hexagonal TcHfC₂ (P6̄m2); ML-r2SCAN; E_f -0.37 eV atom⁻¹
orthorhombic LaRhCd₃ (Pnma); ML-r2SCAN; ωp 3.15 eV
orthorhombic NpAg₂SbPS₅ (Imma); ML-r²SCAN+rVV10; modulus of elasticity in shear 20.7 GPa
hexagonal Li₂Ga₆FeNi₃N₄ (P6/mmm); ML-r2SCAN; resistivity ρ at 300 K 37.0 μΩ cm
cubic Al (Fd3̄m), dilute Si dopant; ML-r2SCAN; heat of solution ΔH_sol from the pure element 0.56 eV
rhombohedral SrLaAsS (R3m), F(S) defect; ML-HSE06 (remark: further charges may be stable); (0/+1) CTL above the VBM 1.27 eV
HMnVO4 (Pnma), (110) surface; ML-r²SCAN+U+rVV10; valence band maximum below the vacuum level 6.19 eV
TiSe₂/1L-GeSe contact; ML-r²SCAN+rVV10 with HSE06 band edges (remark: this method failed a lab check); ΦBn 1.80 eV